tetragonal ordered Sr₂Hf₀.₅Zr₀.₅Ti₂O₈ (I4/m) by ML-HSEsol => formation energy per atom -3.4 eV atom⁻¹